formula & space group & case & theory & thermal diffusivity α (lattice only) [mm²/s] \\
\hline
Ca$_6$Gd$_4$Al$_2$O$_{15}$ & Cm, no. 8 & at 300 K & ML-r2SCAN+U & 0.8 \\
Ba$_2$Fe(ScO$_3$)$_2$ & P$\bar{1}$, no. 2 & at 300 K & ML-r2SCAN+U & 1.3 \\
antifluorite K$_2$S & - & at 300 K & ML-r2SCAN+rVV10 & 3.6 \\
ScGe$_2$TaO$_8$ & I$\bar{4}$m2, no. 119 & at 300 K & ML-r2SCAN & 4 \\
Ni$_3$O$_4$ & Pbcm, no. 57 & at 300 K & ML-r2SCAN+U & 4 \\
Rb$_2$MnU$_3$O$_{11}$ & R$\bar{3}$c, no. 167 & at 300 K & ML-r2SCAN+U & 1.0 \\
SrGaAsO & Pc, no. 7 & at 300 K & ML-r2SCAN & 3.1 \\
Mg$_2$Sn$_2$As$_3$P & C2, no. 5 & at 300 K & ML-r2SCAN+rVV10 & 9 \\
RbKCa$_2$P$_2$ & R$\bar{3}$m, no. 166 & at 300 K & ML-r2SCAN+rVV10 & 1.6 \\
CuScO3 & P63cm & at 300 K & ML-r2SCAN+U & 2.8 \\
EuRhCl$_6$ & C2/c, no. 15 & at 300 K & ML-r2SCAN+rVV10 & 0.8 \\
La$_4$Te$_2$SeS$_4$ & P2$_1$/m, no. 11 & at 300 K & ML-r2SCAN+rVV10 & 1.6 \\